Nb₃Sb/CdTe(001) by ML-r²SCAN with HSE06 band edges (remark: this method failed a lab check) => Schottky barrier height for electrons 0.53 eV
Zr₂Ag/AlGaN₂(0001) by ML-r²SCAN with HSE06 band edges (remark: this method failed a lab check) => Schottky barrier height for electrons 1.49 eV
ScCu₂Ga/Si(110), with segregated P by ML-r²SCAN with HSE06 band edges (remark: this method failed a lab check) => Schottky barrier height for electrons 0.29 eV
Zr₅Si₃/c-BN(001) by ML-r²SCAN with HSE06 band edges (remark: this method failed a lab check) => Schottky barrier height for electrons 3.13 eV
AuCu₃/SiGe(100) by ML-r²SCAN with HSE06 band edges (remark: this method failed a lab check) => Schottky barrier height for electrons 0.71 eV
Sc₂Sb/AlP(001) by ML-r²SCAN with HSE06 band edges (remark: this method failed a lab check) => Schottky barrier height for electrons 0.30 eV
TaPd2 on Si(111), with segregated Sb by ML-r²SCAN with HSE06 band edges (remark: this method failed a lab check) => Schottky barrier height for electrons 0.45 eV
PdCoO₂/AlGaN₂(101̄0) by ML-r²SCAN with HSE06 band edges (remark: this method failed a lab check) => Schottky barrier height for electrons 2.36 eV